Properties predicted by machine learning for real and hypothetical materials.

We ran ML-r2SCAN+rVV10 on SnS2 monolayer in contact with ZrC(100) and found that its unrelaxed work of separation is 0.92 J/m².
We ran ML-r2SCAN+rVV10 on MoS2 monolayer in contact with Ta(110) and found that its unrelaxed work of separation is 2.43 J/m².
When SnO monolayer in contact with Ti3C2Cl2 is calculated with ML-r2SCAN+rVV10, the unrelaxed work of separation is 0.19 J/m².
When MoSi2N4 monolayer in contact with Pb(100) is calculated with ML-r2SCAN+rVV10, the unrelaxed work of separation is 0.28 J/m².